Estimates, from a fitted model

Columns: ML-estimated direct band-gap energy [eV]; ML-estimated band gap [eV]
Mn0.01O3Pb0.5Sn0.99Sr0.5: 3.87 3.3
Si0.084Ge0.891Sn0.0062In0.0188 [Fd-3m, no. 227]: 0.75 0.65
LaMoN3: 1.91 1.1
Ga4PdSe8: 1.90 2.0
Ba3Sn2Te3Se4: 1.56 1.3
InP0.99Bi0.01: 1.49 1.3
YLuO3: 6.23 5.9
BaDyCuSe3 [Pnma]: 2.09 1.9
SiC0.99Ge0.01 [P6_3mc, no. 186]: 4.27 3.1
Rb6I4O [P4/mnc, no. 128]: 3.09 3.1
Fe1.02V0.98O3: 1.33 0.73
S3Sn [P-421m]: 2.38 2.0
ErZnAgSe3 [Cmcm, no. 63]: 2.27 1.9
KRb5Se3: 3.07 2.3
Gd0.97Cr0.03N: 1.21 1.3
Si0.068Ge0.916Sn0.0048P0.0112: 0.90 0.73